According to ML-r²SCAN, a (10-17) slab of KMg4P3 (R-3m) has a surface energy of 0.57 J/m2. According to ML-r²SCAN, WMo2SbSi5 (C2) has an estimated band gap of 0.00 eV.